Estimates for ideal, clean interfaces

GaAs (110) [F4̄3m] on BaB₂Se₆ (001) [Cmce]
functional: ML-predicted r²SCAN+rVV10
work of separation: 0.27 J/m²